Machine-learning estimates, not calculations

rhombohedral perovskite LaAlO3, Ga_La-K_i pair by ML-estimated HSE06 (remark: shallow levels aren't counted) → E(+1/-1) − E_VBM 4.35 eV
alpha-quartz SiO2 in P3221, nearest-neighbor pair of a copper interstitial and nitrogen in place of one oxygen atom by ML-estimated HSE06 → binding energy (positive if they attract) (between neutral defects) 4.74 eV
ZrO2 in P21/c, interstitial Ag diffusion, monoclinic, charge 0 by surrogate HSE06 → diffusion barrier 2.01 eV
rutile (TiO2), Ga on O's site next to interstitial K by ML-HSE06 → pair binding energy for a Fermi level at mid-gap -0.05 eV
alpha-Al2O3 in R-3c, V_O-Mn_i pair by ML-HSE06 (remark: shallow levels aren't counted) → ε(+3/+2) measured down from the conduction band edge 5.58 eV
wurtzite AlN, complex of substitutional Cl on the N sublattice and a Ga_Al substitution by ML-HSE06 (remark: shallow levels aren't counted) → location of ε(+2/0) above the valence band edge 4.51 eV
rock-salt TiN, substitutional Al on the N sublattice diffusing with a N vacancy by surrogate r2SCAN → migration energy 3.92 eV
zinc-blende AlAs, nitrogen atom at an interstitial site beside substitutional nickel on the aluminum sublattice by surrogate HSE06 → charge-conserving binding energy for Ni_Al(0) + N_i(+1) → Ni_Al–N_i(+1) 0.5 eV
rutile GeO2 in P42/mnm, 1NN complex of the Ge_i defect with substitutional Sn on the Ge site by ML-estimated HSE06 → defect-pair binding energy for Sn_Ge(0) + Ge_i(0) → Sn_Ge–Ge_i(0) 0.16 eV
romarchite (SnO), fluorine atom at an interstitial site next to interstitial sodium by ML-predicted HSE06 → binding energy for all-neutral constituents 0.99 eV
YF3 in Pnma, migration of interstitial Sb, orthorhombic, charge +1 by estimated r2SCAN → activation energy for migration 0.88 eV
Ge in Fd-3m, Sr(i)(+2), diamond-cubic by ML-predicted r2SCAN → activation energy for migration 1.47 eV